Surrogate-model predictions

Calculations on Cmcm CaAg(001) on Pnnm OsP2(001) with surrogate r2SCAN+rVV10 (remark: this method failed a lab check: work of separation) yield a work of separation of 2.4 J/m^2. With surrogate r2SCAN+rVV10, we obtain for Mg(0001) (P6₃/mmc) deposited on InSb(111)A (F4̄3m) (remark: this method failed a lab check: work of separation) a work of separation of 0.9 J/m^2. With surrogate r2SCAN+rVV10, we obtain for ZrO₂(001) (P4₂/nmc) deposited on Sr₃GeO(010) (Pnma) a work of separation of 1.4 J/m^2. Calculations on Nb₃Au(111) (Pm3̄n) deposited on MoTe₂(001) (P2₁/m) with surrogate r2SCAN+rVV10 yield a work of separation of 2 J/m^2. With surrogate r2SCAN+rVV10, we obtain for ZnS(110) (F4̄3m) deposited on LuNiSb(110) (F4̄3m) a work of separation of 1.1 J/m^2. With surrogate r2SCAN+rVV10, we obtain for F-43m ScNiBi(110) on Pm-3m CsAu(110) a work of separation of 1.2 J/m^2. With surrogate r2SCAN+rVV10, we obtain for YGa₂(0001) (P6/mmm) deposited on K₂PtCl₄(001) (P4/mmm) (remark: this method failed a lab check: work of separation) a work of separation of 2.3 J/m^2. Calculations on P4/mmm NbRu(101) on I-42m Cu2CdSnTe4(101) with surrogate r2SCAN+rVV10 (remark: this method failed a lab check: work of separation) yield a work of separation of 2.5 J/m^2.